Properties predicted by machine learning for possibly hypothetical materials

Task: estimate the ML-r2SCAN+rVV10 result for BiInO<sub>3</sub>(110) covered by CaAg(010), coincidence cell 2.
Answer: shortest distance across 2.16 Å

Q: What does ML-r2SCAN+rVV10 give for Cu<sub>2</sub>GeTe<sub>3</sub>(101) covered by rhombohedral LaAlO<sub>3</sub>(11-20)?
A: The shortest distance across is 1.88 Å.

Task: estimate the ML-r2SCAN+rVV10 result for Fm-3m NaBr(100) on I-42d MgSiAs2(100).
Answer: shortest distance across 2.61 Å

Q: What does ML-r2SCAN+rVV10 give for ScSb(100) covered by MoN(10-10)?
A: The shortest distance across is 2.13 Å.

Task: estimate the ML-r2SCAN+rVV10 result for SrHCl(001) covered by Zr<sub>3</sub>GeO<sub>8</sub>(101).
Answer: shortest distance across 2.59 Å

Task: estimate the ML-r2SCAN+rVV10 result for Rb<sub>2</sub>TeCl<sub>6</sub>(100) covered by SnO<sub>2</sub>(110), coincidence cell 3.
Answer: shortest distance across 2.57 Å

Q: What does ML-r2SCAN+rVV10 give for R-3m Bi(0001) on Fm-3m SrS(100)?
A: The shortest distance across is 3.50 Å.

Task: estimate the ML-r2SCAN+rVV10 result for cubic GeTe(100) covered by In(101).
Answer: shortest distance across 2.93 Å

Task: estimate the ML-r2SCAN+rVV10 result for ZnTe(110) covered by Ag(110).
Answer: shortest distance across 2.63 Å

Q: What does ML-r2SCAN+rVV10 give for Fm-3m Ag(100) on Fm-3m Na2Te(110)?
A: The shortest distance across is 2.86 Å.

Q: What does ML-r2SCAN+rVV10 give for Fm-3m NbN(100) on Fm-3m Ag(110), fit 3?
A: The shortest distance across is 2.43 Å.

Q: What does ML-r2SCAN+rVV10 give for Ag<sub>2</sub>GeS<sub>3</sub>(110) covered by Te(10-10)?
A: The shortest distance across is 2.77 Å.